Estimates, from a fitted model

Columns: ML-estimated band gap [eV]; ML-estimated energy of formation [eV/atom]; ML-estimated zero-frequency dielectric constant; ML-estimated Debye temperature [kelvin]
La2DyClO4: 4.99 -3.7 17 326
LaDy3Se6 (P21/m, monoclinic): 1.60 -2.1 18 232
RbZn2Fe3O7: 2.02 -1.8 12 417
Si16H8Cl2F2O2: 2.16 -0.53 7.9 325
Cd3Cl16Hg9Mg2S6: 2.92 -1.0 11 151
Cs4CuAu2Cl12: 1.59 -1.3 6.1 127
K1.9Rb0.1Li14Zr3O14 (Immm, orthorhombic): 5.57 -2.6 13 628
HgCl0.7Br0.3: 3.05 -0.63 15 114